Rough figures, taken from calculations and perturbed at random

HfO2 (Pca21), Mg on Hf's site next to interstitial H | approximate HSE06 hybrid DFT | transition level above valence band (-1/-3) 5.08 eV